Machine-learning estimates, not calculations

- ScAlN2(010) [wurtzite (10-10)] covered by Ag2O3(110): ML-predicted r2SCAN+rVV10 interfacial work of separation 3.5 J m-2
- CuAu(101)–Ti-terminated orthorhombic perovskite-structured CaTiO3(010) interface: ML-predicted r2SCAN+rVV10 (remark: this method failed a lab check: a work of adhesion's change between two substrates) interfacial work of separation 0.9 J m-2
- ferroelectric orthorhombic ZrO2(110) covered by Ag(110): ML-predicted r2SCAN+rVV10 (remark: this method failed a lab check: work of separation) interfacial work of separation 1 J m-2
- Ba(110)–rock salt-structured KCl(110) interface: ML-predicted r2SCAN+rVV10 (remark: this method failed a lab check: a work of adhesion's change between two substrates) interfacial work of separation 0.4 J m-2
- Ba3Nb2O8(01-12) covered by SrTa4O11(10-12): ML-predicted r2SCAN+rVV10 interfacial work of separation 1.4 J m-2
- Cu(111) covered by SrHg(111): ML-predicted r2SCAN+rVV10 interfacial work of separation 1.9 J m-2
- I4/mmm MoSi2(101) on P63mc MgTe(10-10): ML-predicted r2SCAN+rVV10 (remark: this method failed a lab check: work of separation) interfacial work of separation 0.8 J m-2
- P-4m2 Ga2AsP(112) [zincblende (110)] on Fd-3m MgSc2S4(110): ML-predicted r2SCAN+rVV10 interfacial work of separation 0.7 J m-2
- Al3Sc(111)–CrB-structured TaB(111) interface: ML-predicted r2SCAN+rVV10 (remark: this method has passed no lab check, and failed one on pairs that react) interfacial work of separation 3.3 J m-2
- MgB4(100) covered by WN(0001): ML-predicted r2SCAN+rVV10 (remark: this method failed a lab check: work of separation) interfacial work of separation 3.9 J m-2
- Im-3m Ta(100) on P-3m1 BaMg2As2(0001): ML-predicted r2SCAN+rVV10 (remark: this method failed a lab check: work of separation) interfacial work of separation 1.9 J m-2
- NbC(100) covered by Ca(110): ML-predicted r2SCAN+rVV10 interfacial work of separation 1.3 J m-2
- Ge(110) covered by Ta(111): ML-predicted r2SCAN+rVV10 (remark: this method failed a lab check: work of separation) interfacial work of separation 3.9 J m-2
- I41md TaP(001) on P4/nmm ZrSiS(001): ML-predicted r2SCAN+rVV10 interfacial work of separation 2.6 J m-2
- BeS(111)B covered by Al4C3(0001): ML-predicted r2SCAN+rVV10 interfacial work of separation 1.7 J m-2
- Fm-3m Ni(100) on F-43m InP(110): ML-predicted r2SCAN+rVV10 (remark: this method failed a lab check: work of separation) interfacial work of separation 3 J m-2
- MoP(0001) covered by RuB2(001): ML-predicted r2SCAN+rVV10 interfacial work of separation 4.8 J m-2
- Nd(0001) covered by LuMg(110): ML-predicted r2SCAN+rVV10 interfacial work of separation 1.9 J m-2
- I4/mmm TiGa3(101) on P-3m1 AgScSe2(10-12): ML-predicted r2SCAN+rVV10 (remark: this method failed a lab check: work of separation) interfacial work of separation 1.4 J m-2
- MgBr2(0001) covered by Hf(10-11): ML-predicted r2SCAN+rVV10 (remark: this method failed a lab check: work of separation) interfacial work of separation 0.4 J m-2
- Hf(0001)–B-type pentoxide-structured Ta2O5(111) interface: ML-predicted r2SCAN+rVV10 (remark: this method failed a lab check: a work of adhesion's change between two substrates) interfacial work of separation 2.8 J m-2
- Ge2As2Te5(0001) covered by cubic CdSe(111)A: ML-predicted r2SCAN+rVV10 interfacial work of separation 0.3 J m-2
- Sb2Se3(100) covered by Ta2B(001): ML-predicted r2SCAN+rVV10 (remark: this method failed a lab check: work of separation) interfacial work of separation 2.6 J m-2
- Cd(0001)–FeB-structured ZrSi(111) interface: ML-predicted r2SCAN+rVV10 (remark: this method has passed no lab check, and failed one on pairs that react) interfacial work of separation 1.6 J m-2
- P63/mmc Re(10-11) on I-4 Zr3Te(100): ML-predicted r2SCAN+rVV10 interfacial work of separation 3.7 J m-2
- Cmcm DyCl3(001) on P-421m BaS3(100): ML-predicted r2SCAN+rVV10 interfacial work of separation 0.3 J m-2
- YPt2(110) covered by ZrS(001): ML-predicted r2SCAN+rVV10 interfacial work of separation 1.6 J m-2
- Nb3Se4(11-20) covered by PtAl(111): ML-predicted r2SCAN+rVV10 interfacial work of separation 1.4 J m-2
- Th(110) covered by Ta3Al2C(110): ML-predicted r2SCAN+rVV10 interfacial work of separation 3.5 J m-2
- AuBr(001) covered by Ti4O5(100): ML-predicted r2SCAN+rVV10 (remark: this method failed a lab check: work of separation) interfacial work of separation 1.6 J m-2
- Tl(0001)–rock salt-structured HfN(110) interface: ML-predicted r2SCAN+rVV10 (remark: this method has passed no lab check, and failed one on pairs that react) interfacial work of separation 1.9 J m-2
- BaSe(100) covered by CaWO4(001): ML-predicted r2SCAN+rVV10 interfacial work of separation 0.4 J m-2